Within ML-HSE06+SOC, GaAs0.625P0.375/Hg0.0625Zn0.9375Se on GaAs(001) (remark: this method failed a lab check) is found to have a conduction-band offset (Hg0.0625Zn0.9375Se minus GaAs0.625P0.375) of -0.23 eV.
Within ML-r²SCAN, an amorphous SiO2/HfO2 stack with a layer of niobium oxide (remark: a learned potential made the glass; this method failed a lab check; the HfO2 is largely crystalline) is found to have a change in threshold voltage of -0.238 V.
Within ML-r²SCAN, the (1 1 0) face of HfNbO4F (P222_1, #17) is found to have an IP of 8.03 eV.
NaAg2F6 (C2/c, #15) was studied in ML-r²SCAN, where its estimated bandgap equals 0.40 eV.